# Surrogate-model predictions for possibly hypothetical materials

When V_Al in monoclinic Al2 As4 Ba3 [C2/c, no. 15] (at the defect's most favorable μ limit) is calculated with ML-r2SCAN with HSE06 band edges (remark: further charges may be stable), the formation energy with the Fermi level at midgap is 1.33 eV. We ran ML-r2SCAN+rVV10 with HSE06 band edges on Ag_In in tetragonal Ag1 As1 In2 Se2 [I-4m2, no. 119] (at the defect's most favorable μ limit) (remark: further charges may be stable) and found that its formation energy with the Fermi level at midgap is 1.62 eV. When Mg on Cu's site in Cu2Ga2TeS3 [C2] (in the growth that favours it most) is calculated with ML-r2SCAN with HSE06 band edges (remark: further charges may be stable), the formation energy with the Fermi level at midgap is 0.65 eV. When Sr on Sb's site in Sr3Ag4Sb2Te2Se6 [P21/m] (in the growth that favours it most) is calculated with ML-r2SCAN+rVV10 with HSE06 band edges (remark: further charges may be stable), the formation energy with the Fermi level at midgap is 0.18 eV. We ran ML-r2SCAN with HSE06 band edges on Pm_Mg in orthorhombic Mg1 Nb2 O6 [Pbcn, no. 60] (at the defect's most favorable μ limit) (remark: further charges may be stable) and found that its formation energy with the Fermi level at midgap is -0.14 eV. When S_i in orthorhombic Mo1 S4 W1 [Cmm2, no. 35] (at the defect's most favorable μ limit) is calculated with ML-r2SCAN+rVV10 with HSE06 band edges (remark: further charges may be stable), the formation energy with the Fermi level at midgap is 2.85 eV. We ran ML-r2SCAN+rVV10 with HSE06 band edges on F_S in orthorhombic Cd4 S1 Se3 [Pmn21, no. 31] (at the defect's most favorable μ limit) (remark: further charges may be stable) and found that its formation energy with the Fermi level at midgap is 0.58 eV. When Ba_Rb in cubic Cl6 Pt1 Rb2 [Fm-3m, no. 225] (at the defect's most favorable μ limit) is calculated with ML-r2SCAN+rVV10 with HSE06 band edges (remark: further charges may be stable), the formation energy with the Fermi level at midgap is -0.12 eV.